Machine-learning estimates, not calculations

4H-silicon carbide, diffusion of interstitial cobalt, charge state +1 by ML-predicted r2SCAN → migration barrier 2.23 eV
θ-aluminum oxide, copper–vacancy pair moving on the aluminum sublattice, charge state -4 by ML-HSE06 → migration barrier 2.27 eV